Surrogate-model predictions for possibly hypothetical materials (not first-principles results)

Calculations on gallium nitride (110) (F4̄3m) on a tetracalcium trialuminate (100) (I4̄3m) substrate with ML-r²SCAN+rVV10 with HSE06 band edges yield a valence offset (film less substrate) of 1.31 eV.
Calculations on monoclinic ZnZrO₃ (space group C2/m, monoclinic) with ML-r²SCAN yield a formation energy of -2.80 eV per atom.
Calculations on ZrMo₂ in contact with diamond (110) with ML-r²SCAN yield an interface energy of 3.43 J/m².
Calculations on TiAl₂ in contact with InAlAs₂ (001) with ML-r²SCAN with HSE06 band edges (remark: this method failed a lab check) yield an electron barrier of 0.42 eV.
With ML-r²SCAN, we obtain for orthorhombic Ag₅Zn₂Sn (space group Immm, orthorhombic) a plasma frequency of 7.04 eV.
Calculations on a (112)-oriented surface of orthorhombic NpRu₆Al₅ (space group Cmmm, orthorhombic) with ML-r²SCAN yield a work function of 4.39 eV.
With ML-r²SCAN, we obtain for hexagonal Y₁₀RuAg₃ (space group P6₃/mmc, hexagonal) a predicted band gap of 0.00 eV.
Calculations on a neutral oxygen-site vacancy (V_O) in monoclinic K₂PbO₃ (space group C2/m, monoclinic) (O-rich) with ML-r²SCAN+rVV10 yield a formation energy of 2.46 eV.
With ML-r²SCAN+rVV10 with HSE06 band edges, we obtain for single-layer bismuth oxybromide supported on purple plague (111) (remark: this method failed a lab check) an electron barrier of -0.49 eV.
Calculations on the (041) surface of Mo9NiSi6 (space group Cm) with ML-r²SCAN+rVV10 yield a work function of 4.57 eV.
Calculations on cubic PtInPb (space group F4̄3m, cubic) with ML-r²SCAN yield a formation energy of -0.40 eV per atom.
Calculations on ZrGa₂ in contact with InGaP₂ (110) with ML-r²SCAN yield an interface energy of 0.67 J/m².
With an ML model of the study of adsorption in HSE06+D4 (starting from r²SCAN+rVV10's structures), we obtain for a (010)-oriented surface of monoclinic Ag₂SrSiSe₄ (space group Pc, monoclinic) an adsorption energy of S by HSE06+D4 of 0.51 eV.
With ML-r²SCAN, we obtain for amorphous P6Se94 (remark: a learned potential made the glass) a static dielectric constant of 8.5.
Calculations on amorphous SiO2/HfO2 with an oxide layer of Al with ML-r²SCAN (remark: a learned potential made the glass; this method failed a lab check; the HfO2 is largely crystalline) yield a threshold shift of 0.200 V.
With an ML model of a dielectric-dependent hybrid + SOC, we obtain for the β-(In₀.₁₂₅Ga₀.₈₇₅)₂O₃–β-AlGaO₃ heterointerface, pseudomorphic on β-Al₀.₇₅Ga₁.₂₅O₃(010) (remark: this method failed a lab check) a hole barrier from the first layer into the second of 0.01 eV.
With ML-r²SCAN, we obtain for a (101)-oriented surface of tetragonal Ho₃CrGa₃Ni₄Rh₆ (space group P4/nmm, tetragonal) a work function of 3.92 eV.
With ML-r²SCAN, we obtain for In8Si2Te9C3 (space group Pmn21) (at 300 K) an isotopically pure lattice thermal conductivity of 2.28 W/(m K).
Calculations on triclinic CaSnWO₆ (space group P1, triclinic) with ML-r²SCAN yield a hole mass of 6.4 m_e.
With ML-r²SCAN, we obtain for the hafnium oxide–AgTi interface (remark: a learned potential made the glass) a unrelaxed work of separation of 2.24 J/m².
Calculations on monoclinic SrYCuSbO₆ (space group Pc, monoclinic) with ML-r²SCAN and HSE06 yield an electronic permittivity of 3.95.
Calculations on a (010)-oriented surface of orthorhombic Pd₁₃Tl₃ (space group Pmm2, orthorhombic) with ML-r²SCAN yield a work function of 4.68 eV.
Calculations on amorphous Zr₂₁Ge₁₂.₃O₆₆.₇ with ML-r²SCAN+rVV10 (remark: a learned potential made the glass) yield a density of 5.03 g/cm³.
With ML-r²SCAN, we obtain for tetragonal BaMgPdGa₂ (space group P4/mmm, tetragonal) a bulk modulus of 57 GPa.